Machine-learning estimates, not calculations

At the ML-estimated HSE06 level, an empty B lattice site as a nearest neighbour of a single La atom replacing B in h-BN (space group P63/mmc) shows a binding energy (positive if they attract) (between neutral defects) of 4.34 eV.

According to surrogate HSE06, the 1NN complex of Sc substituting for Al with an extra Co atom between lattice sites in alpha-Al2O3 (space group R-3c) has a binding energy of the neutral pair of 0.7 eV.

According to ML-estimated HSE06, the Sc_Ga-Na_i pair in wurtzite GaN has an equilibrium binding energy at the conduction band's bottom of 0.11 eV.

According to ML-predicted HSE06, Mg on Si's site next to interstitial Co in silicon has a stabilization energy of the pair in Mg_Si(-1) + Co_i(+1) → Mg_Si–Co_i(0) of 1.15 eV.

At the surrogate HSE06 level, As at a Zr site next to substitutional Ge on the Zr sublattice in monoclinic ZrO2 (space group P21/c) shows a binding energy (positive if they attract) (Fermi level at mid-gap) of 0.47 eV.

According to ML-estimated HSE06, O on the As sublattice adjacent to interstitial Li in zinc-blende GaAs has a Fermi-level-dependent binding energy at the conduction band's bottom of 0.89 eV.

At the ML-HSE06 level, the N_O-W_Ge complex in alpha-quartz GeO2 shows an energy released by the reaction N_O(0) + W_Ge(+2) → N_O–W_Ge(+2) of 0.47 eV.

At the ML-estimated HSE06 level, the nearest-neighbour configuration of the K-on-C substitution and a single C vacancy in C (space group Fd-3m) shows a binding energy at E_F = the valence band's top of 8.66 eV.

According to surrogate HSE06, As on C's site next to Ti on C's site in 4H-SiC has an energy gain upon As_C(+1) + Ti_C(+1) → As_C–Ti_C(+2) of -0.15 eV.

According to ML-estimated HSE06, Si on the S sublattice next to Mg occupying one W site in bulk 2H-WS2 has a binding energy of the complex formed via Mg_W(-2) + Si_S(-1) → Mg_W–Si_S(-3) of -0.25 eV.

According to ML-estimated HSE06, Fe in place of one Zn atom next to substitutional In on the Zn sublattice in zinc-blende ZnSe has a reaction energy gain for Fe_Zn(0) + In_Zn(+1) → Fe_Zn–In_Zn(+1) of 0.11 eV.

According to ML-estimated HSE06, a nearest-neighbor pair of indium at a hafnium site and carbon substituting for hafnium in monoclinic HfO2 has a binding energy with the Fermi level at mid-gap of 0.39 eV.

At the ML-estimated HSE06 level, substitutional Nb on the Si site immediately neighbouring Te occupying one O site in Si2N2O (space group Cmc21) shows a pair binding energy at total charge +1 of 0.92 eV.

At the ML-estimated HSE06 level, C on O's site next to Zn on Sn's site in rutile SnO2 shows a binding energy (positive if they attract) (C_O(+4) + Zn_Sn(-2) → C_O–Zn_Sn(+2)) of 4.84 eV.

According to ML-predicted HSE06, a complex of Li at a Ga site and a Mn atom at an interstitial site in zinc-blende GaP (space group F-43m) has a reaction energy gain for Li_Ga(-1) + Mn_i(+2) → Li_Ga–Mn_i(+1) of 1.92 eV.

According to ML-predicted HSE06, the 1NN complex of the Sc_Si substitutional defect with substitutional Al on the Si site in SiGe, ordered as zinc blende (the real alloy is random) has a binding energy (positive if they attract) (Al_Si(-1) + Sc_Si(-1) + h⁺ → Al_Si–Sc_Si(-1)) of -0.05 eV.